Q: What does ML-r2SCAN+rVV10 with HSE06 band edges give for Pm-3m PdCu3 (100) on a P6_3mc ZnO (11-20) substrate (remark: this method failed a lab check)?
A: The n-type Schottky barrier height is 0.31 eV.

Q: What does ML-r2SCAN with HSE06 band edges give for a Zr3Cu4Si2/AlGaN2 (10-10) stack (remark: this method failed a lab check)?
A: The n-type Schottky barrier height is 1.60 eV.

Q: What does ML-r2SCAN+rVV10 give for FeTb10Si18H30O7 [P-1]?
A: The electron effective mass is 1.65 m₀.

Task: estimate the ML-r²SCAN result for a-As18In13Ge3Se66 (remark: a learned potential made the glass).
Answer: static dielectric constant ε_0 13.8